Properties predicted by machine learning (not first-principles results).

| Formula | Symmetry | System | Method | Remark | Result |
|---|---|---|---|---|---|
| LiSiF5 | C2/c | - | ML-r2SCAN | - | incompressibility 38 GPa |
| VNi3 | P63/mmc | - | ML-r2SCAN | - | estimated bandgap 0.0 eV |
| Ca<sub>2</sub>BaP<sub>2</sub>(001) surface | I4/mmm, No. 139 | from the bulk band edges | ML-HSE06 | - | E<sub>vac</sub> − E<sub>VBM</sub> 2.7 eV |
| PtSi on amorphous Al2O3 with 4.5 O/nm² between them | - | - | ML-r2SCAN | a learned potential made the glass; this method failed a lab check | effective work function (EWF) 4.8 eV |
| C2/m TiO(20-1) on Pna21 ZnSiN2(120) | - | - | ML-r2SCAN+rVV10 with HSE06 band edges | this method failed a lab check | φ<sub>Bn</sub> 1.8 eV |
| SnHg<sub>2</sub>GeP<sub>4</sub> | Pbcn, No. 60 | - | ML-r2SCAN | - | direction-averaged phonon thermal conductivity of the isotopically pure crystal at 300 K from the Boltzmann transport equation with r2SCAN 1.9 W/m·K |
| PdIn on ZnSe(110) | - | - | ML-r2SCAN | - | interface energy E<sub>int</sub> 0.9 J/m^2 |
| La<sub>0.5</sub>Y<sub>0.5</sub>Al<sub>0.25</sub>Sc<sub>0.75</sub>O<sub>3</sub>/silver tantalate (substrate: KTaO<sub>3</sub>(001)) | - | - | an ML model of a dielectric-dependent hybrid + SOC | this method failed a lab check | E<sub>v</sub>(La<sub>0.5</sub>Y<sub>0.5</sub>Al<sub>0.25</sub>Sc<sub>0.75</sub>O<sub>3</sub>) - E<sub>v</sub>(AgTaO<sub>3</sub>) -0.6 eV |